Calculated results with some random noise added

approximate HSE06 gives the 0 state of mobile interstitial Pd in HfO2 (monoclinic) a rate-limiting migration barrier (within the (1 0 0) plane) of 2.53 eV.
approximate r2SCAN predicts that Zn in interstitial configuration, q = 0 in cubic BN (remark: At the highest saddle the closed shell isn't the lowest electronic state) has a diffusion barrier (in all three dimensions) of 4.61 eV.
approximate r2SCAN gives diffusing La interstitials with charge +3 in AlAs (zinc-blende) (remark: In r2SCAN a form with the displaced host atom further from the guest, or the host further rearranged, lies up to 0.2 eV below the lowest compact form) a diffusion barrier (in all three dimensions) of 0.35 eV.
approximate r2SCAN predicts that Ru migration by the interstitial mechanism in SiC in P63mc (4H, charge 0) has a diffusion barrier (within the (0 0 1) plane) of 1.47 eV.
approximate HSE06 predicts that S_O bound to a nearest-neighbour O vacancy in charge state 0 in Al2O3 in C2/m (θ-phase) (remark: At the highest saddle the closed shell isn't the lowest electronic state) has a kinetic barrier to long-range diffusion (along [0 1 0]) of 4.31 eV.
approximate HSE06 predicts that B_Ga with a neighbouring V_Ga [-3] in GaN in P63mc (wurtzite) has a migration barrier (in all three dimensions) of 1.79 eV.
approximate r2SCAN predicts that the +3 state of Cr_i in β-Ga2O3 (unpaired electrons: 3) (remark: In r2SCAN a form with the displaced host atom further from the guest, or the host further rearranged, lies up to 0.3 eV below the lowest compact form; By the program's test, r2SCAN's top is a crossing of two electronic states, and not a smooth saddle) has a migration enthalpy (along [0 0 1]) of 0.87 eV.
approximate r2SCAN predicts that Ru(i)^+2 in BeO in P63mc (wurtzite) has an activation energy for migration (in all three dimensions) of 3.39 eV.
approximate r2SCAN predicts that interstitial Cu atoms [+1] in α-quartz SiO2 has a hopping barrier for long-range diffusion (along [0 0 1]) of 0.1 eV.
approximate r2SCAN gives O on interstitial sites in the 0 charge state in GaP (zinc-blende) a migration barrier (in all three dimensions) of 2.57 eV.
approximate r2SCAN predicts that S_i carrying total charge -2 in LaAlO3 in R-3c (rhombohedral) has an energy barrier for diffusion (excluding formation) (in all three dimensions) of 2.25 eV.
approximate r2SCAN predicts that Ge_Mo bound to a nearest-neighbour Mo vacancy in bcc Mo has a diffusion barrier (in all three dimensions) of 1.19 eV.
approximate HSE06 predicts that interstitial B atoms carrying total charge +1 in WSe2 (bulk 2H) has a hopping barrier for long-range diffusion (within the (0 0 1) plane) of 0.67 eV.
approximate HSE06 gives Si migration by the interstitial mechanism in ZnTe in F-43m (zinc-blende, charge 0) an energy barrier for diffusion (excluding formation) (in all three dimensions) of 0.76 eV.
approximate r2SCAN predicts that the Ge_Co–V_Co complex in hcp Co has an energy barrier for diffusion (excluding formation) (in all three dimensions) of 0.55 eV.
approximate r2SCAN predicts that the -3 state of In_Sc–V_Sc pair in bixbyite Sc2O3 has a migration barrier (in all three dimensions) of 1.96 eV.
approximate HSE06 predicts that interstitial Pd with charge +2 in YOF in R-3m (rhombohedral) (remark: In r2SCAN the search met a form with two or more host atoms on other elements' sites, 2.6 eV under the path's top; The r2SCAN search in 96 sites also met a path whose top is at only about 2.2 eV) has an energy barrier for diffusion (excluding formation) (within the (0 0 1) plane) of 2.93 eV.
approximate r2SCAN gives interstitial Ga atoms [+3] in bixbyite In2O3 an activation energy for migration (in all three dimensions) of 1.26 eV.
approximate r2SCAN predicts that migration of interstitial sodium in MgO in Fm-3m (rock-salt, charge +1) has a kinetic barrier to long-range diffusion (in all three dimensions) of 0.45 eV.
approximate r2SCAN gives interstitial C atoms in charge state -2 in YF3 (orthorhombic, unpaired electrons: 2) an activation energy for migration (along [0 0 1]) of 0.67 eV.
approximate HSE06 predicts that interstitially diffusing B in the +3 charge state in ZnSe in F-43m (zinc-blende) has an energy barrier for diffusion (excluding formation) (in all three dimensions) of 1.45 eV.
approximate HSE06 gives interstitial Cu atoms carrying total charge +1 in HfSiO4 in I41/amd (zircon-type) a long-range migration barrier (along [0 0 1]) of 0.53 eV.
approximate r2SCAN gives F on O moving with a neighbouring V_O, q = +1 in ZrO2 in P42/nmc (tetragonal) (remark: At the highest saddle the closed shell isn't the lowest electronic state) an activation energy for migration (within the (0 0 1) plane) of 1.62 eV.
approximate HSE06 gives interstitial He in the 0 charge state in Y2O3 (bixbyite) a long-range migration barrier (in all three dimensions) of 0.38 eV.